Surrogate-model predictions for known or invented materials:

We ran ML-DFT-r2SCAN on Sr9La6Tl15Cu3Ag2 (P4mm) and found that its elastic constant (C13) is 28 GPa.

We ran ML-DFT-r2SCAN on HfPdAu6 (C2/m) and found that its elastic constant (C13) is 133 GPa.

When V2MnCo9 (P4/mmm) is calculated with ML-DFT-r2SCAN, the elastic constant (C13) is 151 GPa.

When Ba2Co2NiSe2O10 (R3) is calculated with ML-r2SCAN+U+rVV10, the elastic constant (C13) is 46 GPa.